Task: estimate the ML-r2SCAN meta-GGA result for V₂NiSn₂Rh₄ in P3̄m1, No. 164.
Answer: bulk modulus −V(∂P/∂V) 193 GPa